Hf3H3MnNaO6 [P213, no. 198] by ML-r²SCAN+U+rVV10 (remark: without LO-TO splitting) -> ω_max(Γ) 1790 cm⁻¹
Ca7Bi8O26 [P1, no. 1] by ML-r²SCAN+U (remark: without LO-TO splitting) -> ω_max(Γ) 655 cm⁻¹
Li3Y2Mg5Si3Ag2S5 [R-3m, no. 166] by ML-r²SCAN+rVV10 (remark: without LO-TO splitting) -> ω_max(Γ) 450 cm⁻¹
Ba2MgSbAs [P21/m, no. 11] by ML-r²SCAN+rVV10 (remark: without LO-TO splitting) -> ω_max(Γ) 273 cm⁻¹
FeCo3Bi4O12 [P-4] by ML-r²SCANh (remark: without LO-TO splitting) -> ω_max(Γ) 707 cm⁻¹
CsKSbF5 [Cmcm] by ML-HSE06 (remark: without LO-TO splitting) -> ω_max(Γ) 545 cm⁻¹
Zr2V3O10 [Pmn21, no. 31] by ML-r²SCAN+U (remark: without LO-TO splitting) -> ω_max(Γ) 816 cm⁻¹
Li2SiO3 [C2, no. 5] by ML-r2SCAN (remark: without LO-TO splitting) -> ω_max(Γ) 1030 cm⁻¹
Mn2TiSnO6 [R3, no. 146] by ML-r²SCAN+U (remark: without LO-TO splitting) -> ω_max(Γ) 696 cm⁻¹
KSr2Ta3O10 [P4/mmm, no. 123] by ML-r2SCAN (remark: without LO-TO splitting) -> ω_max(Γ) 925 cm⁻¹
Rb2SrTi2O6 [I4/mmm] by ML-r²SCAN+U (remark: without LO-TO splitting) -> ω_max(Γ) 735 cm⁻¹
InOOH-type ScO(OH) by ML-r2SCAN (remark: without LO-TO splitting) -> ω_max(Γ) 3190 cm⁻¹
AgGaSnSe4 [I-4] by ML-r²SCAN+rVV10 (remark: without LO-TO splitting) -> ω_max(Γ) 253 cm⁻¹
MgMoNi6 [P4/mmm, no. 123] by ML-r2SCAN (remark: without LO-TO splitting) -> ω_max(Γ) 327 cm⁻¹
KSrAsO4 [P63, no. 173] by ML-r2SCAN (remark: without LO-TO splitting) -> ω_max(Γ) 865 cm⁻¹
K7VCu2F18 [Fm-3m, no. 225] by ML-r²SCAN+U (remark: without LO-TO splitting) -> ω_max(Γ) 659 cm⁻¹
Cd2SbO2(AsO4) [Cmcm, no. 63] by ML-r2SCAN (remark: without LO-TO splitting) -> ω_max(Γ) 891 cm⁻¹
Bi24P2O41 [P222] by ML-r2SCAN (remark: without LO-TO splitting) -> ω_max(Γ) 914 cm⁻¹
NaMnFe2(PO4)3 [C2/c] by ML-r²SCAN+rVV10 (remark: without LO-TO splitting) -> ω_max(Γ) 1154 cm⁻¹
Ba2FeGe2O7 [P-421m] by ML-r²SCAN+U (remark: without LO-TO splitting) -> ω_max(Γ) 826 cm⁻¹
Cu2InGaSe4 [I-4, no. 82] by ML-r2SCAN (remark: without LO-TO splitting) -> ω_max(Γ) 234 cm⁻¹
Tl4Ge2Te2SN2O [P-1] by ML-r²SCAN+rVV10 (remark: without LO-TO splitting) -> ω_max(Γ) 986 cm⁻¹
RaCa3FeO8 [C2/m, no. 12] by ML-r²SCAN+U (remark: without LO-TO splitting) -> ω_max(Γ) 827 cm⁻¹
Zn2InGaO4 [P-3m1, no. 164] by ML-r2SCAN (remark: without LO-TO splitting) -> ω_max(Γ) 640 cm⁻¹